C$_{8}$H$_{11}$Cl$_{2}$N$_{3}$O$_{4}$ [P-1] / ML-r2SCAN+rVV10 / m$_{h}$*: 8.9 m₀
cubic double perovskite AlSr$_{2}$SbO$_{6}$ / ML-r2SCAN meta-GGA / m$_{h}$*: 1.66 m₀